| Crystal | Space group | Functional | max. phonon frequency [cm-1] |
|---|---|---|---|
| orthorhombic Ga5As5H5IBr4 | Pmn2_1, #31 | ML-r2SCAN+rVV10 | 2281 |
| orthorhombic SiNiO4 | Cmcm, #63 | ML-r2SCAN+U | 1068 |
| triclinic MnCdAgF5 | P-1, #2 | ML-r2SCAN+U | 477 |
| rhombohedral Ca3ZnPtO6 | R-3c, #167 | ML-r2SCAN | 682 |
| MgInAlSe4 | I-4 | ML-r2SCAN+rVV10 | 390 |
| triclinic KLuMo3O8 | P-1, #2 | ML-r2SCAN | 780 |
| monoclinic Sr2MgSn2O7 | C2/c, #15 | ML-r2SCAN | 754 |
| triclinic La5Mo4O16 | P1, #1 | ML-r2SCAN+U | 764 |
| triclinic Sr2Al3Bi2O4F13 | P-1, #2 | ML-r2SCAN | 883 |
| CaSe | P213 | ML-r2SCAN | 260 |
| monoclinic Rb2Bi2(SeO3)3F2 | Cm, #8 | ML-r2SCAN | 831 |
| K3Ta4N8 | P-4 | ML-r2SCAN | 1030 |